Estimates, from a fitted model

For each compound: ML-estimated band gap [eV]; ML-estimated static relative permittivity; ML-estimated bulk modulus [GPa]
Lu0.15Gd0.85VO4, 3.71 11.1 127
CdH4C3SBrO3, 3.85 5.5 15.5
CuAgSnSe3, 0.72 14.6 53
Pr1.88La0.12Te4O11, 3.70 19.0 59
P5Pb3S, 0.95 37.0 36.5
KGaTe2 (C2/c), 1.70 10.0 19.0
Nd3Te3H3CO17, 4.19 12.3 89
SrCa0.9Ba0.1CdAs2, 1.26 17.1 47.1
Bi0.96In0.04F3, 4.27 38.7 44.1
NaYb(AsS3)2, 1.66 11.6 29.8
Rb3Nb2AsO11, 3.69 11.2 46.8
Rb0.05Cs0.95F, 9.70 8.0 24.8
La1.98Pr0.02Ti2O5S2, 1.96 38.6 112
Al0.5Eu0.5MgO3, 2.75 13.4 158
Cs0.48Rb0.52SnI3, 1.43 23.7 13.2
YPH5CO7, 6.71 5.8 40.1
Mg2In5AgTe10, 1.03 12.2 28.9
Cs6BaTe4, 3.24 7.6 12.5
BaAg2Se2, 1.63 14.3 46.9
I0.92Br0.08, 1.21 5.2 8.1
V0.94Ni0.06S2, 0.60 23.4 49.8
VAgBr0.6I1.4O8, 2.34 12.6 35.2
Ba2SbHSe5, 1.64 14.4 25.8
BaFe4P12, 0.25 28.0 142
Cs0.61Rb0.39SnI3, 1.39 23.8 13.3
Fe2SiBiS7, 1.15 17.0 43.9
Ca1.8Sr0.2CdTeO6, 3.93 14.0 134
Tl2Mo0.9W0.1O4, 3.28 16.3 25.0
CdAgPS3, 2.58 11.1 41.2
La0.6In1.4S3, 1.40 22.1 67
Ag8ZrS6, 1.24 18.7 59
Ba0.8Sr0.2Li2GeSe4, 2.47 10.9 35.7